# Surrogate-model predictions for known or invented materials (not first-principles results)

monoclinic silver vanadium oxide (space group C2/m); ML-r2SCAN+rVV10; splitting between the lowest CB and the next like-spin CB: 0.15 eV